A fitted model's guesses for real and hypothetical materials.

ML-r²SCAN+rVV10 run on SiO2 (101) [P41212] on a SiO2 (100) [P43212] substrate (remark: this method failed a lab check) finished: interface separation energy = 3.6 J/m²